Ag₃Sb/4H-SiC(0001̄) metal-semiconductor junction; ML-r2SCAN with HSE06 band edges (remark: this method failed a lab check); Ec − EF at the interface: 2.7 eV
Cr(SeO4)2 (C2/m); ML-r2SCAN+U+rVV10; predicted energy band gap: 0.5 eV